Task: estimate the ML-r²SCAN+rVV10 result for non-crystalline Se$_{82}$Ge$_{12}$Te$_{6}$ (remark: a learned potential made the glass).
Answer: tensile modulus 12.8 GPa